Within ML-r2SCAN+U, orthorhombic strontium chromium oxide (Sr2Cr2O5) (space group #62) is found to have an estimated band gap of 1.54 eV. Within ML-r²SCAN, ScZrN2 (space group P4/nmm) is found to have an estimated band gap of 0.00 eV. Ti6V3PtAu2 (space group P1) was studied in ML-r²SCAN, where its estimated band gap equals 0.00 eV. tetragonal yttrium aluminum arsenide (Y5Al2As) (space group #140) was studied in ML-r²SCAN, where its estimated band gap equals 0.00 eV. orthorhombic CrSeRhGe (space group #44) was studied in ML-r²SCAN, where its estimated band gap equals 0.00 eV. Within ML-r²SCAN, tetragonal La2Co3GaSn4 intermetallic (space group #115) is found to have an estimated band gap of 0.00 eV. hexagonal hafnium bismuth sulfide (Hf2BiS) (space group #194) was studied in ML-r²SCAN, where its estimated band gap equals 0.00 eV. Within ML-r²SCAN, orthorhombic thorium magnesium iron silicide (Th3MgFeSi7) (space group #65) is found to have an estimated band gap of 0.00 eV.